Machine-learning estimates for possibly hypothetical materials.

Ge6Mn6Zr [P6/mmm], (0001) surface
functional: ML-RPBE
DFT-RPBE adsorption energy E_ads of C: 2.24 eV